Estimates, from a fitted model

# ML-estimated band gap energy [electronvolts]; ML-estimated total thermal conductivity [W/(m K)]; ML-estimated shear modulus [gigapascals]
Mn0.99Zn0.01O, 3.82 7.6 58
CeNaSeTe, 2.00 1.37 17
Cu3Cd2Rb3S8, 1.35 0.90 15
RbNdBaSe3 (Cmcm), 2.85 1.34 19
Fe0.96Mn0.04N2, 1.10 33.4 120
Hf0.94Zr0.06SiO4 (I41/amd), 7.53 11.3 110
InAs0.72Sb0.28, 0.19 8.1 27
CsIn0.8Ga0.2S2, 3.32 0.92 10
Cu4ZrO4, 2.09 1.64 27
Cd2Ge0.89Si0.11, 0.29 3.98 26
Mg2Os2O7, 0.16 7.3 90
Li2PtS2, 1.55 2.93 22
Cs2Sr3C3O9F2, 6.27 1.03 24
Ba2Ag2Te2O11, 2.00 3.52 31
Sr2ZnBr2O2, 3.55 1.83 27
K0.15Rb0.85GeCl3, 3.86 0.57 6.4